A machine-learned model estimated all of the following values to approximate the stated functional; they are not calculations or measurements. Some random noise has been added.

Based on surrogate HSE06, the trap binding energy (last interstitial only, all species neutral, positive if trapped) for the complex formed when Ru at an interstitial site joins a single NV defect in germanium is estimated at about 3.9 eV.
Q: What is the surrogate r2SCAN segregation energy (dopant energy at the best interface site minus that inside the semiconductor) for the F_i defect at the interface of Si(111) with an overlayer of Ca2N (remark: an idealized interface)? A: -4.0 eV.
Surrogate HSE06 | the nearest-neighbour configuration of Sr on the In sublattice and a single In vacancy in In2O3 (remark: all defects neutral) | pairwise binding energy | 0.0 eV
Method: surrogate HSE06; property: pair binding energy (energy of the isolated neutral defects minus that of the neutral pair); structure: one F atom in place of a host Se atom and a single Si atom replacing Se on neighbouring sites in WSe2 (P63/mmc); value: about 0.8 eV.
Within the surrogate HSE06 approximation, the neutral binding energy (referenced to the two isolated neutral defects, positive if pairing is favoured) for Ta occupying one Si site paired with Li on the Si sublattice at nearest-neighbour distance in Si takes the value 3.2 eV.
Note that the surrogate HSE06 attachment energy (one extra neutral interstitial joining a neutral cluster, positive if bound) for interstitial O attached to a single C3V defect in germanium is 1.6 eV.
Turning to AuCu on Si(001) with the Au_i defect at the interface (remark: an idealized interface), the surrogate r2SCAN interfacial segregation energy amounts to -1.8 eV.
The short answer is that the surrogate HSE06 complex binding energy (sum of the two neutral formation energies minus that of the neutral pair) for an empty As lattice site in BAs (F-43m) after capturing the Sc_i defect is 3.9 eV.
We consider the Au_i defect directly beside one Sr atom in place of a host B atom in bulk hexagonal BN, for which the surrogate HSE06 neutral-state binding energy is 3.2 eV.
For interstitial vanadium as a nearest neighbour of one Pd atom in an interstitial position in silicon (remark: all defects neutral), the binding energy expected from surrogate HSE06 is 0.8 eV.
Surrogate r2SCAN predicts the energy of segregation (dopant at the optimal interface site minus dopant in the semiconductor) for Ag at an interstitial site at the Cr3Si (A15)/Si(001) interface (remark: an idealized interface) to be -1.49 eV.
When the Al(111)/rutile-type SnO2(110) stack with Mn at an areal density of 7.0 nm^-2 between the layers (remark: not checked against measurements) is treated with surrogate r2SCAN, the work of separation (relaxed separated slabs minus the joined interface, per unit area, with the impurity on its preferred side) is 2.0 J/m2.
For the pairwise binding energy of the first-neighbour pair formed by an interstitial F atom and F on the O sublattice in GeO2 (P3121) (remark: all defects neutral), surrogate HSE06 yields 3.9 eV.
The work of separation that surrogate r2SCAN+rVV10 assigns to an interface holding H at 3/4 monolayer coverage between Ag(111) and Ni2B(112) (CuAl2 structure) (remark: this method has passed no lab check, and failed one on pairs that react) is 2.0 J/m2.
With exchange and correlation described by surrogate HSE06, the defect-defect binding energy for SiGe, ordered as zinc blende (the real alloy is random) containing one Sn atom in place of a host Ge atom and a single Cr atom replacing Si as nearest neighbours (remark: all defects neutral) is about -0.1 eV.
In surrogate HSE06, the defect-pair binding energy (all species neutral, positive for attraction) associated with a complex of an extra H atom between lattice sites and one Cl atom in place of a host C atom at nearest-neighbour separation in SiC (F-43m) is 1.3 eV.
Density functional theory with surrogate r2SCAN puts the relaxed work of separation for an interface holding Si at a coverage of 0.91 ML between Pt(001) and lithium niobate-type LiNbO3(11-20) (remark: not checked against measurements) at 1.1 J/m2.
The surrogate r2SCAN+rVV10 functional places the work of separation (relaxed, with the impurity staying on whichever surface gives the lower energy) for the CoAl(110)/TiC(001) (rock salt structure) boundary decorated with 1.8e14 atoms/cm² of H (remark: this method has passed no lab check, and failed one on pairs that react) at about 2.4 J/m2.
